# Learned estimates of DFT results for materials that may not exist (not calculations)

1. BaNi(CO$_3$)F$_2$ (space group P6$_3$, no. 173): ML-HSE06 electronic dielectric constant 2.78